Calculated results with some random noise added

{"compound": "α-quartz SiO2", "system": "B_Si substitution paired with substitutional Ge on the Si sublattice", "method": "approximate HSE06", "ε(+1/0) above the valence band maximum [eV]": 0.21}